Estimates only: a machine-learned model predicted what each named method would give, and no value below is a calculation or measurement. Some random noise has been added.

Property: segregation energy (final minus initial energy as the dopant leaves the semiconductor interior for the best interface site); system: the Sn_Si substitutional defect at the interface that Si(001) forms with TaB2 (remark: an idealized interface); ML-predicted r2SCAN value: 0.2 eV.
In the case of Au at an interstitial site at the junction of V3Sn and Si(111) (remark: an idealized interface), the interface segregation energy from ML-predicted r2SCAN is -2.7 eV.
In this work, the interstitial-to-cluster binding energy for an extra Na atom between lattice sites added to a dopant-vacancy complex of composition P4V in Si (remark: all defects neutral) at the ML-predicted HSE06 level is 3.1 eV.
Using ML-predicted r2SCAN+rVV10, we find that the work of separation (relaxed separated slabs minus the joined interface, per unit area, with the impurity on its preferred side) for the Pd(111)-on-baddeleyite-type ZrO2(111) interface carrying 8.1e14 atoms/cm² of B (remark: this method failed a lab check: a work of adhesion's change between two substrates) is 1.31 J/m2.
The ML-predicted r2SCAN prediction for the minimum segregation energy (interface minus semiconductor interior, at the most favourable site) of a single S atom replacing Si at the interface between Ni3Ge and Si(111) (remark: an idealized interface) is -1.8 eV.
Method: ML-predicted HSE06; property: defect binding energy (pair and separate parts all uncharged, positive means bound); structure: Sb occupying one O site next to the Zr-on-Zn substitution in wurtzite ZnO; value: 1.1 eV.
In the case of the Er (hcp)/Si(001) heterointerface hosting an interstitial Cu atom (remark: an idealized interface), the interfacial segregation energy from ML-predicted r2SCAN is -2.8 eV.
At the ML-predicted HSE06 level, the pairing energy (isolated neutral defects minus neutral pair, positive if bound) for the nearest-neighbour pair of interstitial H and the Te_Ge substitutional defect in germanium is about 0.99 eV.
Within ML-predicted HSE06, the pair stabilization energy (energy saved by combining two neutral defects into a neutral complex) for the nearest-neighbour configuration of a single Hf interstitial and interstitial Cr in InGaAs2 comes to about 1.5 eV.
Within ML-predicted HSE06, the total binding energy (energy released on assembling the neutral cluster from isolated neutral defects) for a dopant-vacancy complex of composition Bi2NV in germanium comes to about 4.8 eV.
The value we adopt for the ML-predicted r2SCAN relaxed separation work of In2O3(01-12) (corundum structure) covered first with 7.1 Zr atoms per square nanometre and then with Co(0001) (remark: not checked against measurements) is 3.2 J/m2.
The ML-predicted HSE06 functional places the defect-pair binding energy (all species neutral, positive for attraction) for a defect pair in zinc-blende CdTe with Sc substituting for Cd next to the Au interstitial at 1.0 eV.
[ML-predicted r2SCAN] The dopant segregation energy (best interface site relative to the semiconductor interior, negative if the interface is preferred) for vanadium at an interstitial site at the junction of La and Si(111) (remark: an idealized interface) is about -0.9 eV.
Estimated relaxed work of adhesion for a film of Rh(111) on lithium niobate-type LiNbO3(11-20) with an amount of S equivalent to 1/4 ML at the interface (remark: not checked against measurements) (ML-predicted r2SCAN): 0.0 J/m².
Note on Sc2O3 (Ia-3) with the Cr_i defect sitting right next to the Sb_O substitutional defect: binding energy (separated minus paired, all defects neutral) with ML-predicted HSE06 is 2.7 eV.
